K2V2Si3PbO13 (room temperature) — ML-estimated dielectric constant: 9.6